Output of a DFT surrogate for possibly hypothetical materials (not calculations).

| Compound | Symmetry | System | Theory | Remark | Transition level above valence band (+1/0) [eV] |
|---|---|---|---|---|---|
| PdGeO4 | C2/m | Cr on Ge's site | ML-r2SCAN+rVV10 with HSE06 band edges | further charges may be stable | 0.69 |
| Cu6Zn3Sn3Se4S8 | Cm, No. 8 | As_Zn | ML-HSE | further charges may be stable | 0.76 |
| FeVO2(SeO3)2 | R3, No. 146 | Fe_i | ML-r2SCAN with HSE06 band edges | further charges may be stable | 2.45 |
| AgZn2AlS4 | I-42m, No. 121 | Co_Ag | ML-r2SCAN with HSE06 band edges | further charges may be stable | 1.62 |